Neural-network predictions for possibly hypothetical materials (not simulated directly):

Formula; Symmetry; System; Functional; Remark; Result
a-Al2O3 with a crystalline GaPt metal gate; -; -; ML-DFT-r2SCAN; a learned potential made the glass; work per unit area to separate the interface without relaxation 1.11 J m⁻²
InGaAs (In fraction 0.6875)/AlAs, coherently strained to (110)-oriented InAs; -; -; ML-HSE06 + spin-orbit coupling; this method failed a lab check; valence band offset E_v(first layer) − E_v(second layer) 0.30 eV
Mg (0001) bonded to TiSi2 (010) (C54 structure); -; -; ML-r²SCAN+rVV10; this method failed a lab check; work of separation W_sep 1.78 J m⁻²
Rh (111) bonded to W2B (101) (CuAl2 structure); -; -; ML-r²SCAN+rVV10; this method failed a lab check; work of separation W_sep 5.51 J m⁻²
hexagonal oxygen; P63/mmc; oxygen vacancy (V_O) diffusion, path: the easiest; ML-r²SCAN on a learned potential's paths; -; barrier height for migration 0.61 eV
amorphous 52TiO2–25HfO2–23SiO2 (mol%); -; -; ML-r²SCAN with HSE06's shift; "a learned potential made the glass; this method failed a lab check"; estimated Tauc gap 4.27 eV
tetragonal SrMg7Ni16O32; I-42m; -; ML-r²SCAN+U; -; shear modulus of elasticity 66 GPa
Sr2Pd3In; R-3m; (01-18) surface; ML-DFT-r2SCAN; -; surface energy 0.82 J m⁻²
monoclinic RaSr2Mn2Si4O14; Cm; T = 300 K; ML-r²SCAN+U; -; lattice thermal conductivity without isotope scattering 2.57 W/(m·K)
orthorhombic LaSn2Al; Cmcm; -; ML-DFT-r2SCAN; -; formation energy per atom -0.51 eV per atom
a-Ge32Sb18Te37Se13; -; -; ML-r²SCAN+rVV10; a learned potential made the glass; elastic modulus 26.0 GPa
cubic Cu2Ag6Zn3Si2; I-43m; -; ML-r²SCAN, quasi-harmonic to first order; -; r2SCAN-calculated average linear thermal expansivity at T = 300 K 20.9 10⁻⁶/K
a-ZrO2 with a largely disordered AuTl metal gate, interfacial oxygen 7 nm⁻²; -; -; ML-DFT-r2SCAN; a learned potential made the glass; work per unit area to separate the interface without relaxation 2.50 J m⁻²
cubic Zr4CoPd3Si4(100) surface; P-43m; -; ML-DFT-r2SCAN; -; surface energy 1.95 J m⁻²
tetragonal Ce3Pd2O8; I4/mmm; -; ML-DFT-r2SCAN; -; static k value 25.9
orthorhombic H11C22SeN2F3; Immm; -; ML-DFT-HSE06; -; estimated bandgap 1.40 eV